Formula & Space group & Case & Method & Remark & Result \\
\hline
NiAlBiAs & P2_1/m & - & ML-r²SCAN+rVV10 & - & G 22 GPa \\
Ra2Ti2SeSO12 & P312 & (0001) surface & ML-r2SCAN meta-GGA & - & surface formation energy 0.7 J/m2 \\
Ca2Ag & Pnma & - & ML-r2SCAN meta-GGA & - & predicted bandgap energy 0.0 eV \\
Nd2OS2 & P2_1/c & vacant S site (VS) & ML-r²SCAN with HSE06 band edges & further charges may be stable; 4f levels left out & (+/0) CTL above the VBM 2.8 eV \\
amorphous W0.48Te0.39Ga0.13O2.42 & - & - & ML-r²SCAN+rVV10 & a learned potential made the glass & formation energy per atom -1.8 eV/atom \\
amorphous Al64Si26Sc10 oxide & - & - & ML-HSE06 hybrid DFT & a learned potential made the glass & predicted band gap including tail states 5.5 eV \\
Pt(111) on LaPO4(001) (monazite structure) & - & - & ML-r²SCAN+rVV10 & this method failed a lab check & work of separation (WoS) 0.8 J/m2 \\
Ru12GaAs3 & R-3m & - & ML-r2SCAN meta-GGA & - & predicted bandgap energy 0.0 eV \\
Sr2CrF6 & P3m1 & - & ML-r²SCAN+U and HSE06 & - & ε∞ 2.3 \\
amorphous SnZnInOx (Sn:Zn:In = 35:33:32) & - & - & ML-r²SCAN+rVV10 & a learned potential made the glass & Young modulus 112 GPa \\
TiB on GaP(110) & - & - & ML-r²SCAN with HSE06 band edges & this method failed a lab check & ΦBn 1.1 eV \\
Ba2AgYO4 & P4/mmm & - & ML-r2SCAN meta-GGA & - & electron effective mass m* 0.8 m_0 \\
Rb2FeI4 & C2/m & - & ML-HSE06 hybrid DFT & - & ε∞ 3.3 \\
Ag5Pd6Ge & Immm & - & ML-r2SCAN meta-GGA & - & Drude plasma frequency 5.2 eV \\
NiVTcO7 & Fddd & - & ML-r²SCAN+U & - & electron effective mass m* 7 m_0 \\
YBi3O6(100) slab & Im-3m & from the bulk band edges & ML-r2SCAN meta-GGA & - & IP 4.7 eV \\